Machine-learning estimates, not calculations

tetragonal Nb3B2(110)/hexagonal InGaO3(0001) interface
functional: ML-estimated r²SCAN+rVV10
remark: this method failed a lab check: work of separation
work of separation: 3.3 J/m2

tetragonal Ta2Si(112)/orthorhombic CsCuO(110) interface
functional: ML-estimated r²SCAN+rVV10
remark: this method failed a lab check: work of separation
work of separation: 1.08 J/m2

Pm-3n Mo3Si(111) on R-3m RbSmO2(0001)
functional: ML-estimated r²SCAN+rVV10
remark: this method failed a lab check: work of separation
work of separation: 0.58 J/m2

I4/mmm Pt2Si(101) on I-42d AgGaSe2(101)
functional: ML-estimated r²SCAN+rVV10
remark: this method failed a lab check: work of separation
work of separation: 1.24 J/m2